Inset: La₀.₉₈Gd₀.₀₂; ML-estimated elastic constant C12 = 18.5 GPa.
Inset: Fe0.8487Zn0.0943O; ML-estimated elastic constant C12 = 107 GPa.
Inset: Na₂TiBr₆; ML-estimated elastic constant C12 = 13.9 GPa.